Estimated by a model fitted to DFT

sapphire (Al2O3), complex of a phosphorus-for-oxygen substitution and the copper interstitial (P_O–Cu_i) by ML-predicted HSE06 (remark: shallow levels aren't counted) => E(0/2-) - E_VBM 7.54 eV
zinc-blende ZnTe, interstitial lanthanum (La_i) diffusion, +3 charge state by surrogate r2SCAN => migration barrier 1.24 eV
tungstenite (WS2) (P63/mmc, hexagonal), complex of an arsenic-for-sulfur substitution and a selenium-for-sulfur substitution (As_S–Se_S) by surrogate HSE06 => binding energy (energy released on pairing) for Fermi level in the middle of the gap -0.07 eV
zinc-blende GaAs, complex of arsenic on the gallium site and a titanium-for-gallium substitution (As_Ga–Ti_Ga) by estimated HSE06 => binding energy (energy released on pairing) for As_Ga⁰ + Ti_Ga⁰ ⇌ (As_Ga–Ti_Ga)⁰ 0.21 eV